ML-r2SCAN gives Sr33NbV12Sn10 (C2) a predicted band gap of 0.00 eV.
ML-HSE06 predicts that a carbon substitutional on oxygen (C$_\text{O}$) in Bi$_2$ErIO$_4$ (No. 123) (remark: further charges may be stable; 4f levels left out) has an ε(0/-) − E$_v$ of 1.66 eV.
ML-r2SCAN predicts that a neutral zinc vacancy (V$_\text{Zn}$) in intermetallic Cu$_4$ZnSn (No. 109) (Zn-rich conditions) has a ΔE$_f$ of 0.47 eV.
ML-r2SCAN, from the Fermi surface gives YbSc$_8$Tl$_2$Se$_{18}$ (ytterbium scandium thallium selenide) (No. 166) a mean plasma frequency of 1.36 eV.
ML-r2SCAN predicts that Lu3Ca on amorphous HfO2 with 7 O/nm² between them (remark: a learned potential made the glass; this method failed a lab check) has an EWF of 3.27 eV.
ML-r2SCAN+rVV10 predicts that Al(100)/ML GaS has an unrelaxed separation energy per unit area of 0.27 J/m2.
ML-r2SCAN+rVV10 on a learned potential's paths predicts that calcium vacancy diffusion in Ca$_4$V$_5$Bi$_2$O$_{16}$ (calcium vanadium bismuth oxide) (No. 31) (ion charge: 2, path: the easiest) has a migration energy barrier of 2.27 eV.
ML-r2SCAN+D4 predicts that Mg5B2H2S4O5 (P-1) has a predicted band gap of 3.40 eV.
ML-r2SCAN gives AcGd3B11ClO22 (P3) a hole eff. mass of 10.1 m₀.
ML-r2SCAN predicts that the diamond(110)/Ir$_2$Si interface has a specific interface energy γ$_i$ of 3.86 J/m2.
ML-r2SCAN predicts that niobium iron antimonide (No. 216) (remark: without LO-TO splitting) has a maximum zone-center phonon frequency (no LO-TO splitting) of 265 1/cm.
ML-r2SCAN gives the (40-1) surface of NbSb2 (C2/m) a WF of 4.76 eV.
ML-r2SCAN+rVV10 predicts that 4H SiC(11-20) on a tetragonal Cu$_2$HgSiTe$_4$(001) substrate (remark: this method failed a lab check) has an ideal work of separation of 1.03 J/m2.
ML-r2SCAN predicts that the (100) surface of Sr$_2$La$_2$ZnN (strontium lanthanum zinc nitride) (No. 12) has an E$_{ads}$(O) from r2SCAN of -3.15 eV.
ML-r2SCAN+rVV10 predicts that I4/mcm Ba3SiO5(112) on Pn-3m Cu2O(111), fit 2 (remark: this method failed a lab check) has an ideal work of separation of 1.05 J/m2.
ML-r2SCAN gives Bi$_2$ZnRuO$_6$ (bismuth zinc ruthenium oxide) (No. 14) (remark: without LO-TO splitting) a maximum zone-center phonon frequency (no LO-TO splitting) of 621 1/cm.
ML-r2SCAN+rVV10 predicts that MAX-phase V$_2$GaC(0001) on a β′-NbRu(111) substrate (remark: this method failed a lab check) has an ideal work of separation of 5.05 J/m2.
ML-r2SCAN gives the (001) surface of Mn$_2$MoO$_5$ (manganese molybdenum oxide) (No. 12) a surface energy γ of 0.43 J/m2.
ML-r2SCAN predicts that largely disordered Y$_3$Pt/HfO$_2$ (remark: a learned potential made the glass) has an unrelaxed interfacial separation energy per unit area of 4.05 J/m2.
ML-r2SCAN predicts that the ZnO(0001)/PtSi interface has a specific interface energy γ$_i$ of -0.50 J/m2.
ML-r2SCAN+U gives the (112) surface of Rb$_3$Fe$_2$GaO$_6$ (rubidium iron gallium oxide) (No. 63) a valence band maximum below the vacuum level of 3.55 eV.
ML-HSE06 gives a platinum substitutional on niobium (Pt$_\text{Nb}$) in Li$_4$TaNb$_3$O$_{12}$ (lithium tantalum niobium oxide) (No. 146) (remark: further charges may be stable) an ε(+/0) − E$_v$ of 1.26 eV.
ML-r2SCAN+rVV10 predicts that BiLa$_4$S$_2$Se (No. 10) has an E$_{form}$ of -2.08 eV/atom.
ML-r2SCAN predicts that the dilute limit of Bi doping in elemental manganese (No. 229) has a dissolution energy from the elemental solute of 1.18 eV.
ML-r2SCAN+rVV10 gives Ni3RuS4 (P21/m) a shear modulus of 52 GPa.
ML-HSE06 with spin–orbit coupling predicts that GaAs0.875P0.125/In0.125Ga0.875P0.8125Sb0.1875 on GaAs0.25P0.75(110) (remark: this method failed a lab check) has a valence band lineup (GaAs$_{0.875}$P$_{0.125}$ measured from In$_{0.125}$Ga$_{0.875}$P$_{0.8125}$Sb$_{0.1875}$) of -0.01 eV.
ML-r2SCAN+rVV10 predicts that C$_{10}$H$_{20}$Br$_2$GeSe$_4$ (No. 13) has a B$_0$ of 11.2 GPa.
ML-r2SCAN predicts that Cs$_2$NaGdF$_6$ (cesium sodium gadolinium fluoride) (No. 87) has a hole eff. mass of 16.2 m₀.
ML-r2SCAN+U predicts that the (001) surface of CoCrO$_4$·H$_2$O (No. 15) (from the bulk band edges) has a valence band maximum below the vacuum level of 7.04 eV.
ML-r2SCAN predicts that Cu$_4$Fe$_2$O$_5$ (copper iron oxide) (No. 7) has an effective mass of electrons of 3.5 m₀.
ML-r2SCAN+rVV10 with HSE06 band edges predicts that the hexagonal Ti(10-11)/rhombohedral Bi$_2$Te$_2$S(0001) interface (remark: this method failed a lab check) has an electron barrier height of -0.56 eV.
ML-r2SCAN+rVV10 with HSE06 band edges predicts that CoSi$_2$(110)/ML BiOI (remark: this method failed a lab check) has an electron barrier height of -0.26 eV.